All values below are estimates from a machine-learned model of what the named method would give, not calculations or measurements. Some random noise has been added.

Within the surrogate r2SCAN+rVV10 approximation, the impurity-modified work of separation for the Ru(0001)/rock salt-type MgO(110) junction incorporating 6.4e14 atoms/cm² of S (remark: this method failed a lab check: a work of adhesion's change between two substrates) takes the value 0.9 J/m2.
In surrogate r2SCAN, the relaxed interfacial work of separation associated with a layer of CuAu(101) on a substrate of Si-ended La2SiO5(010) (X1 oxyorthosilicate structure) with 8.1e14 Cr atoms per square centimetre sandwiched between them (remark: not checked against measurements) is 1.41 J/m2.
If surrogate r2SCAN is used for NiGe on Si(111) with Sb at a site normally held by Si at the interface (remark: an idealized interface), the resulting best-site segregation energy (interface minus semiconductor interior) is -0.7 eV.
Evaluating the segregation energy per dopant atom for a single Mo interstitial at the interface of Si(001) with an overlayer of Zr5Ge3 (remark: an idealized interface) with surrogate r2SCAN gives -2.55 eV.
Next is the Cu(111)-on-Ga2O3(010) (β-gallia structure) interface carrying a sheet density of 6.5e14 Ti atoms per cm² (remark: this method failed a lab check: a work of adhesion's change between two substrates), where surrogate r2SCAN+rVV10 puts the work of separation at 2.7 J/m2.
The binding energy (separated minus paired, all defects neutral) obtained with surrogate HSE06 for Sr substituting for Zn immediately neighbouring an extra Mn atom between lattice sites in wurtzite ZnO is 0.7 eV.
Surrogate r2SCAN predicts the best-site segregation energy for an interface between Pt3In (relaxed from COD 9009698) and Si(110) containing a single Na interstitial (remark: an idealized interface) to be -1.34 eV.
We consider a single Ta interstitial as a nearest neighbour of Na occupying one W site in bulk 2H-WSe2, for which the surrogate HSE06 binding energy (cost of moving the two defects far apart, all species neutral) is 5.6 eV.
We consider substitutional Zn at the interface that SiGe(110) forms with Ti3Rh5 (relaxed from COD 1523696) (remark: an idealized interface), for which the surrogate r2SCAN interface segregation energy (lowest-energy interface site minus semiconductor bulk site) is -0.9 eV.
